Approximate values from a learned model (not calculations).

[ML-r²SCAN+rVV10 on a learned potential's paths] N₂H₄·H₂O [P3₁21], nitrogen vacancy hopping, ion charge: 2, path: the easiest: migration barrier = 1.0 eV
[ML-r²SCAN+rVV10] NaKMg₂P₂ [P4mm]: hole effective mass = 0.9 mₑ
[ML-r2SCAN] Zn₂GaFe₃Si₆ [I4̄]: predicted band gap = 0.0 eV
[ML-r2SCAN] SrBe2B2O4F4 [R-3], at 300 K: lattice thermal conductivity without isotope scattering = 2.4 W/m·K
[ML-r²SCAN+rVV10] Cs₂NaPt₃RhTe₆ [R3̄m]: bulk elastic modulus = 34 GPa
[ML-r²SCAN on a learned potential's paths] CdSe (cadmium(II) selenide) [P6₃mc], cadmium vacancy hopping, ion charge: 2, path: the easiest: migration barrier = 0.8 eV
[ML-r2SCAN] MgAs₂O₆ [C2/c], (110) facet: valence band maximum below the vacuum level = 8.2 eV
[ML-r²SCAN+D3] amorphous gallium-tellurium-selenium (7 at.% Ga, 47 at.% Te and 46 at.% Se) (remark: a learned potential made the glass): predicted E_gap (excl. tail states) = 1.0 eV
[ML-r²SCAN+rVV10 with HSE06 band edges] corundum-structured gallium oxide (112̄0)/iridium(001) interface: n-type barrier height = 1.2 eV
[ML-HSE06] Mg₂SiO₄ (dimagnesium silicate) [P4/nmm], (001) facet, from the bulk band edges: valence band maximum below the vacuum level = 7.5 eV
[ML-r2SCAN] Ba8Sr2In [P-1]: predicted band gap = 0.0 eV
[ML-r2SCAN] LuCo₃ [R3̄m], (0001) facet: E_vac − EF = 2.9 eV
[ML-HSE06] MgCN₂ (magnesium carbodiimide) [Fdd2], (110) facet, from the bulk band edges: valence band maximum below the vacuum level = 6.7 eV
[ML-r2SCAN] Hf₅Au₂C₃ [R3̄m]: shear modulus = 81 GPa
[ML-r2SCAN] CrPt₆Cu [Fm3̄m], (110) facet: surface energy = 2.1 J/m2
[ML-r2SCAN] AlTiTaN₄ [I4/mmm] (remark: without LO-TO splitting): highest Γ-point phonon frequency = 787 1/cm